Ca in Ni at 850 K by ML-DFT-r2SCAN => free energy of segregation to grain boundaries -1.6 eV
melt-quenched amorphous SiTaTiOxNy (Si:Ta:Ti = 60:34:6, O:N = 88:12) by an ML model of a learned potential => density 4.1 g/cm³
Ta2O3 in R-3 by ML-DFT-r2SCAN (remark: without LO-TO splitting) => highest zone-center phonon 710 cm⁻¹
Ni2In3 on AlGaN2(10-10) by ML-r²SCAN with HSE06 band edges (remark: this method failed a lab check) => electron barrier 2.1 eV
HfTiNb3Tc in P4mm, (110)-oriented surface by ML-DFT-r2SCAN => work function 4.5 eV
HfN(100)/1L GaS by ML-r²SCAN+rVV10 => unrelaxed work of separation 1.9 J/m²
amorphous Si73Na22Co5 oxide by ML-r²SCAN+rVV10 (remark: a learned potential made the glass) => density 2.4 g/cm³
melt-quenched amorphous W0.46P0.15N0.39 by ML-DFT-r2SCAN (remark: a learned potential made the glass; the modulus is about 15% above a fully relaxed glass's) => Young's modulus 196 GPa